Neural-network predictions for possibly hypothetical materials (not simulated directly).

Ca-terminated orthorhombic perovskite-type CaZrO3(010) with a Sn(100) overlayer was studied in ML-r2SCAN+rVV10 (remark: this method failed a lab check), where its ideal work of separation (W_sep) equals 0.7 J/m2.
the Ge(111)/Zr6FeAl2 interface was studied in ML-r2SCAN with HSE06 band edges (remark: this method failed a lab check), where its electron injection barrier equals 0.5 eV.
a-GeAsSe (atomic ratio Ge:As:Se = 18:19:63) was studied in ML-r2SCAN+rVV10 (remark: a learned potential made the glass), where its energy of formation equals -0.1 eV/atom.
Within ML-r2SCAN+rVV10, amorphous Mg–Al–Si–O (17.1 at.% Mg, 16.3 at.% Al, 8.4 at.% Si and 58.2 at.% O) (remark: a learned potential made the glass) is found to have a mass density of 2.9 g/cm^3.
HfSnS3 in P21/m was studied in ML-r2SCAN+rVV10, where its modulus of rigidity equals 21 GPa.
Within ML-r²SCAN, Zr48Si15Bi in P1 is found to have an estimated band gap of 0.0 eV.
Within ML-r²SCAN, Dy3Ga5O12 garnet is found to have an ε∞ of 3.8.
Within ML-r2SCAN with HSE06 band edges, cadmium on the zinc site (Cd_Zn) in ordered Cd0.2Zn0.8S in P3m1 (in the growth environment that most promotes this defect) (remark: further charges may be stable) is found to have a defect formation energy E^f for a mid-gap Fermi level of 0.0 eV.